Estimates from a network trained on simulations for possibly hypothetical materials (not first-principles results)

At the ML-DFT (r2SCAN) level, the (010) facet of HfTa₄Ti₄Nb₄Ga in C2/m shows a surface energy of 2.1 J/m².
According to ML-DFT (r2SCAN), the (0001) facet of Ca₅La₂Al₆Ga₂ in P3̄1m has a surface energy of 0.7 J/m².